Estimates, from a fitted model

# ML-estimated band-gap energy [eV]; ML-estimated formation enthalpy per atom [eV per atom]
MnNbLaO<sub>6</sub>: 2.38 -2.9
Ir<sub>0.67</sub>Se<sub>1.8</sub>O<sub>0.2</sub>: 0.75 -0.43
GaAs0.99N0.01: 1.31 -0.40
SnZr<sub>0.11</sub>Ti<sub>0.89</sub>Se<sub>3</sub> (Pnma): 0.66 -0.9
NaRb<sub>0.05</sub>In<sub>4.95</sub>S<sub>8</sub>: 2.26 -0.8
Ga<sub>6</sub>In<sub>2</sub>BN<sub>9</sub>: 2.74 -0.55
Ag<sub>2</sub>BaSiTe<sub>4</sub>: 1.30 -0.63
H5MnB4SO3F3 (R-3): 4.66 -1.6
Nb<sub>2</sub>Mn<sub>3</sub>Dy<sub>2</sub>O<sub>13</sub>: 1.67 -2.8
AgLaSnO<sub>3</sub>: 2.45 -2.1
AgGa0.84In0.16S2: 2.54 -0.62
ZnRb<sub>2</sub>Ge<sub>3</sub>Se<sub>8</sub> (P2<sub>1</sub>2<sub>1</sub>2<sub>1</sub>): 2.24 -0.72
FeAgSeO: 0.69 -0.68
Na<sub>0.8</sub>Ag<sub>1.2</sub>Se (Fm-3m): 1.27 -0.59
Bi<sub>1.97</sub>Sb<sub>0.03</sub>Te<sub>3</sub>: 0.17 -0.16
SrHg<sub>0.99</sub>Zn<sub>0.01</sub>GeSe<sub>4</sub>: 2.35 -0.9
Sn<sub>2</sub>MgSe<sub>5</sub>: 1.31 -0.65
Ba<sub>1.88</sub>Sr<sub>0.12</sub>MgMoO<sub>6</sub>: 2.69 -2.9
K3In3AsP3O16: 4.50 -2.3
Ca2MnGe2S6O: 3.10 -1.4
NaCaAs3H3N3O6: 4.34 -1.1
Cs0.08Rb0.92I: 5.79 -1.7
Ti<sub>0.95</sub>Si<sub>0.05</sub>O<sub>2</sub>: 3.28 -3.3
Rb<sub>2</sub>Pd<sub>0.94</sub>Ni<sub>0.06</sub>C<sub>2</sub>: 2.64 -0.02
Ge<sub>0.85</sub>TePb<sub>0.15</sub>: 0.54 -0.24
CrNa<sub>3</sub>C<sub>6</sub>N<sub>6</sub>: 3.61 -0.14
Al<sub>0.86</sub>In<sub>0.14</sub>N (P6<sub>3</sub>mc): 4.62 -1.4
Sn<sub>0.56</sub>Ge<sub>0.44</sub>Se: 0.96 -0.39
CdCs<sub>4</sub>I<sub>6</sub>: 4.22 -1.5
ReTeSe<sub>0.1</sub>S<sub>0.9</sub>: 0.91 -0.40
NO<sub>2</sub>TaF<sub>6</sub>: 4.99 -2.2
ZnZrN<sub>2</sub> (R-3m): 2.43 -1.2